crystal, space group, case, theory, result
rhombohedral SrIn₂SnO₆, "R3, No. 146", -, ML-r2SCAN+U, zero-point vibrational energy 59.4 meV per atom
SrZn2Ge2O7, Cmcm, "neutral Sr vacancy, Sr-rich", ML-r2SCAN meta-GGA, Δμ_tot 1.60 μB